Ag(111) on Nb-ended Nb2AlC(0001) (211 MAX structure) | ML-r2SCAN+rVV10 (remark: this method failed a lab check) | interface separation energy 3.32 J/m²
Nb(110) on La2SiO5(−101) (X1 oxyorthosilicate structure) | ML-r2SCAN+rVV10 (remark: this method failed a lab check) | interface separation energy 1.43 J/m²
film of Al(111) on Ta-terminated 211 MAX-type Ta₂AlC(0001) | ML-r2SCAN+rVV10 (remark: this method failed a lab check) | interface separation energy 4.09 J/m²
film of Rh(001) on ilmenite-type ZnTiO₃(0001) | ML-r2SCAN+rVV10 (remark: this method failed a lab check) | interface separation energy 1.43 J/m²
film of Zr(0001) on rock salt-type TaC(001) | ML-r2SCAN+rVV10 (remark: this method failed a lab check) | interface separation energy 3.61 J/m²
film of Pd(001) on C-terminated ζ-Fe2N-type W₂C(110) | ML-r2SCAN+rVV10 (remark: this method failed a lab check) | interface separation energy 3.61 J/m²
film of Na(110) on ruthenium diboride-type RuB₂(210) | ML-r2SCAN+rVV10 (remark: this method failed a lab check) | interface separation energy 1.75 J/m²
film of RuAl(110) on orthorhombic perovskite-type CaTiO₃(100) | ML-r2SCAN+rVV10 (remark: this method failed a lab check) | interface separation energy 1.36 J/m²
Cu(111) on MgCO3(10−14) (calcite structure) | ML-r2SCAN+rVV10 (remark: this method failed a lab check) | interface separation energy 0.49 J/m²
film of Au(001) on pseudobrookite-type Ta₃N₅(011) | ML-r2SCAN+rVV10 (remark: this method failed a lab check) | interface separation energy 1.12 J/m²
film of TiN(001) on Al-terminated 211 MAX-type Ti₂AlC(0001) | ML-r2SCAN+rVV10 (remark: this method failed a lab check) | interface separation energy 1.45 J/m²
film of Al₃Sc(111) on MnP-type NiSi(011) | ML-r2SCAN+rVV10 (remark: this method failed a lab check) | interface separation energy 2.56 J/m²
Co(0001) on IrSi(011) (MnP structure) | ML-r2SCAN+rVV10 (remark: this method failed a lab check) | interface separation energy 3.66 J/m²
film of TiN(001) on Si₃N₄(101̄0) (β-silicon nitride type) | ML-r2SCAN+rVV10 (remark: this method failed a lab check) | interface separation energy 1.95 J/m²
Ru(0001) on OsB2(110) (ruthenium diboride structure) | ML-r2SCAN+rVV10 (remark: this method failed a lab check) | interface separation energy 4.77 J/m²
film of In(101) on Al-terminated 211 MAX-type V₂AlC(0001) | ML-r2SCAN+rVV10 (remark: this method failed a lab check) | interface separation energy 1.59 J/m²
Li(110) on Ti-ended Ti2SC(0001) (211 MAX structure) | ML-r2SCAN+rVV10 (remark: this method failed a lab check) | interface separation energy 2.17 J/m²
film of Pd(001) on anti-CdI2-type Nb₂C(011̄1) | ML-r2SCAN+rVV10 (remark: this method failed a lab check) | interface separation energy 4.40 J/m²
film of Pb(111) on antifluorite-type Na₂O(111) | ML-r2SCAN+rVV10 (remark: this method failed a lab check) | interface separation energy 0.40 J/m²
film of Be(0001) on rhombohedral MoB2-type MoB₂(011̄2) | ML-r2SCAN+rVV10 (remark: this method failed a lab check) | interface separation energy 3.27 J/m²
film of NiAl(110) on rock salt-type HfN(110) | ML-r2SCAN+rVV10 (remark: this method failed a lab check) | interface separation energy 3.10 J/m²
CuAu(101) on Mo-ended Mo2B(001) (CuAl2 structure) | ML-r2SCAN+rVV10 (remark: this method failed a lab check) | interface separation energy 3.84 J/m²
Rh(001) on PbF2(111) (fluorite structure) | ML-r2SCAN+rVV10 (remark: this method failed a lab check) | interface separation energy 0.97 J/m²
film of CoAl(110) on ZrO₂(210) (polar orthorhombic hafnia type) | ML-r2SCAN+rVV10 (remark: this method failed a lab check) | interface separation energy 1.36 J/m²
film of TiN(001) on Sn-terminated 211 MAX-type Zr₂SnC(0001) | ML-r2SCAN+rVV10 (remark: this method failed a lab check) | interface separation energy 1.56 J/m²
Cu(001) on MoSi-ended Mo3Si(001) (A15 structure) | ML-r2SCAN+rVV10 (remark: this method failed a lab check) | interface separation energy 3.51 J/m²
film of Os(0001) on zinc blende-type BP(110) | ML-r2SCAN+rVV10 (remark: this method failed a lab check) | interface separation energy 3.43 J/m²
film of TiN(001) on paratellurite-type TeO₂(100) | ML-r2SCAN+rVV10 (remark: this method failed a lab check) | interface separation energy 1.35 J/m²
film of Mg(0001) on TiO₂(101) (anatase type) | ML-r2SCAN+rVV10 (remark: this method failed a lab check) | interface separation energy 1.11 J/m²
film of Os(0001) on β-YF3-type YF₃(010) | ML-r2SCAN+rVV10 (remark: this method failed a lab check) | interface separation energy 0.49 J/m²
film of Ag(001) on fluorite-type CeO₂(110) | ML-r2SCAN+rVV10 (remark: this method failed a lab check) | interface separation energy 0.92 J/m²
film of Pd(001) on lithiophosphate-type Li₃PO₄(110) | ML-r2SCAN+rVV10 (remark: this method failed a lab check) | interface separation energy 0.67 J/m²